ML-r2SCAN+rVV10 predicts that SnSe2 monolayer in contact with Mo(110) has a work per unit area to rigidly separate the interface of 6.4 J/m2.

ML-r2SCAN+rVV10 gives WSe2 monolayer in contact with Sc(0001) a work per unit area to rigidly separate the interface of 1.8 J/m2.

ML-r2SCAN+rVV10 gives PdSe2 monolayer in contact with Ir(111) a work per unit area to rigidly separate the interface of 2.7 J/m2.

ML-r2SCAN+rVV10 gives MoSe2 monolayer in contact with Cr(110) a work per unit area to rigidly separate the interface of 1.6 J/m2.

ML-r2SCAN+rVV10 predicts that SnS2 monolayer in contact with NbN(100) has a work per unit area to rigidly separate the interface of 2.9 J/m2.

ML-r2SCAN+rVV10 gives Bi2Te3 monolayer in contact with Fe(100) a work per unit area to rigidly separate the interface of 2.6 J/m2.

ML-r2SCAN+rVV10 gives GaSe monolayer in contact with 1T-TaS2 a work per unit area to rigidly separate the interface of 0.3 J/m2.

ML-r2SCAN+rVV10 gives SnSe2 monolayer in contact with TiN(110) a work per unit area to rigidly separate the interface of 3.5 J/m2.

ML-r2SCAN+rVV10 predicts that monolayer GaTe on Mg(10-10) has a work per unit area to rigidly separate the interface of 0.3 J/m2.

ML-r2SCAN+rVV10 gives monolayer Bi2Se3 on Ru(10-11) a work per unit area to rigidly separate the interface of 4.1 J/m2.

ML-r2SCAN+rVV10 gives PdS2 monolayer in contact with V(110) a work per unit area to rigidly separate the interface of 6.4 J/m2.

ML-r2SCAN+rVV10 gives MoTe2 monolayer in contact with NbSe2 a work per unit area to rigidly separate the interface of 0.3 J/m2.

ML-r2SCAN+rVV10 gives ZrSe2 monolayer in contact with TiTe2 a work per unit area to rigidly separate the interface of 0.3 J/m2.

ML-r2SCAN+rVV10 gives BiOCl monolayer in contact with Sc(0001) a work per unit area to rigidly separate the interface of 5.4 J/m2.

ML-r2SCAN+rVV10 predicts that phosphorene monolayer in contact with Pd(110) has a work per unit area to rigidly separate the interface of 3.3 J/m2.

ML-r2SCAN+rVV10 predicts that ZrNCl monolayer in contact with WSi2(110) has a work per unit area to rigidly separate the interface of 0.4 J/m2.

ML-r2SCAN+rVV10 gives phosphorene monolayer in contact with WSi2(110) a work per unit area to rigidly separate the interface of 1.9 J/m2.

ML-r2SCAN+rVV10 gives monolayer PdS2 on HfN(100) a work per unit area to rigidly separate the interface of 3.6 J/m2.

ML-r2SCAN+rVV10 predicts that phosphorene monolayer in contact with TiS2 has a work per unit area to rigidly separate the interface of 0.3 J/m2.

ML-r2SCAN+rVV10 gives PbI2 monolayer in contact with TaSe2 a work per unit area to rigidly separate the interface of 0.2 J/m2.

ML-r2SCAN+rVV10 predicts that SnSe monolayer in contact with VS2 has a work per unit area to rigidly separate the interface of 0.4 J/m2.

ML-r2SCAN+rVV10 gives BiOCl monolayer in contact with Ti3C2Cl2 a work per unit area to rigidly separate the interface of 0.2 J/m2.

ML-r2SCAN+rVV10 predicts that TiS3 monolayer in contact with TaN(100) has a work per unit area to rigidly separate the interface of 3.8 J/m2.

ML-r2SCAN+rVV10 predicts that PtS2 monolayer in contact with Sb(0001) has a work per unit area to rigidly separate the interface of 0.3 J/m2.